Estimates for ideal, clean interfaces

## Au (111)/matlockite-type BiOCl (001) interface
ML-r2SCAN+rVV10 results
remark: this method failed a lab check: a work of adhesion's change between two substrates
work of separation: 0.42 J/m²

## Pm-3m Ni3Si(110) on Fddd TiSi2(010)
ML-r2SCAN+rVV10 results
work of separation: 4.23 J/m²

## RuAl2 (111) [Fddd] covered by CuSbS2 (001) [Pnma]
ML-r2SCAN+rVV10 results
work of separation: 1.96 J/m²

## Cmcm NiB(111) on P63/mmc Ru(0001)
ML-r2SCAN+rVV10 results
work of separation: 4.48 J/m²

## Pm-3m MgAu(111) on P63/mcm Sc5Ge3(0001)
ML-r2SCAN+rVV10 results
work of separation: 2.81 J/m²

## NaF (100) [Fm-3m] covered by Ir (100) [Fm-3m]
ML-r2SCAN+rVV10 results
remark: this method failed a lab check: work of separation
work of separation: 0.41 J/m²

## Fm-3m LuS(100) on I4/mmm Sm2O2Te(101)
ML-r2SCAN+rVV10 results
remark: this method failed a lab check: work of separation
work of separation: 1.14 J/m²

## CuS (0001) [P6_3/mmc] covered by PaIr3 (111) [Pm-3m]
ML-r2SCAN+rVV10 results
work of separation: 2.43 J/m²

## Fe3Si (100) [Fm-3m] covered by TaS2 (0001) [P6_3/mmc]
ML-r2SCAN+rVV10 results
work of separation: 2.6 J/m²

## Zn (10-10) [P6_3/mmc] covered by InTe (110) [Fm-3m]
ML-r2SCAN+rVV10 results
work of separation: 0.77 J/m²

## ScAlN2 (010) [Pmc2_1] [wurtzite (10-10)] covered by Pd (110) [Fm-3m]
ML-r2SCAN+rVV10 results
remark: this method failed a lab check: work of separation
work of separation: 2.7 J/m²

## CuAl2 (110) [I4/mcm] covered by Er (0001) [P6_3/mmc]
ML-r2SCAN+rVV10 results
work of separation: 2.94 J/m²

## BaSnF6 (01-12) [R-3] covered by InP (110) [F-43m]
ML-r2SCAN+rVV10 results
work of separation: 0.4 J/m²

## LaSn3 (100) [Pm-3m] covered by Zr3Si (100) [P4_2/n]
ML-r2SCAN+rVV10 results
work of separation: 2.66 J/m²

## InI (010) [Cmcm] covered by MgTe (11-20) [P6_3mc]
ML-r2SCAN+rVV10 results
work of separation: 0.23 J/m²

## Na2Te (110) [Fm-3m] covered by PtIn2 (110) [Fm-3m]
ML-r2SCAN+rVV10 results
remark: this method failed a lab check: work of separation
work of separation: 0.71 J/m²

## NdTe (100) [Fm-3m] covered by ErMg (110) [Pm-3m]
ML-r2SCAN+rVV10 results
work of separation: 1.38 J/m²

## ZrB2 (10-11) [P6/mmm] covered by Zr5Ge3 (10-10) [P6_3/mcm]
ML-r2SCAN+rVV10 results
work of separation: 3.92 J/m²

## Fm-3m NbN(100) on P-62m Yb3Si5(10-11)
ML-r2SCAN+rVV10 results
work of separation: 1.41 J/m²

## P4/mmm NbRu(101) on Pnnm CaBr2(110)
ML-r2SCAN+rVV10 results
remark: this method failed a lab check: work of separation
work of separation: 0.75 J/m²

## Fm-3m Ag(111) on Immm RbO(001)
ML-r2SCAN+rVV10 results
remark: this method failed a lab check: work of separation
work of separation: 0.43 J/m²

## LuS (100) [Fm-3m] covered by Cu3Al (021) [Pmmn]
ML-r2SCAN+rVV10 results
work of separation: 1.84 J/m²

## Rb2O (110) [Fm-3m] covered by ZnF2 (110) [P4_2/mnm]
ML-r2SCAN+rVV10 results
work of separation: 1.3 J/m²

## GeTe (111) [Fm-3m] covered by SbI3 (0001) [R-3]
ML-r2SCAN+rVV10 results
work of separation: 0.33 J/m²